Output of a DFT surrogate (not simulated directly).

TaB2 on an AlN(000-1) substrate by ML-r²SCAN with HSE06 band edges (remark: this method failed a lab check) → n-type barrier height 2.46 eV
Fd-3m MgAl2O4(100) on P3221 SiO2(01-11) by ML-r²SCAN+rVV10 (remark: this method failed a lab check) → W_sep 3.24 J m-2
triclinic Sb3H3IrPtBr13 in P1 by ML-r²SCAN+rVV10 → hole effective mass mh* 3.4 m_e
1T-TaSe2/single-layer PbI2 junction by ML-r²SCAN+rVV10 → Wad (unrelaxed) 0.21 J m-2
InY2CuSe4 in P2/m by ML-r2SCAN → ΔHf -1.43 eV/atom
tetragonal GaFePt2(102) slab in I4/mmm by ML-r2SCAN → WF 4.63 eV
RuO2(101) on an Al4C3(0001) substrate by ML-r²SCAN+rVV10 with HSE06 band edges (remark: this method failed a lab check) → n-type barrier height 1.57 eV
Ca2HfGe2 in C2/m by ML-r2SCAN → bare plasma frequency ωpl 1.74 eV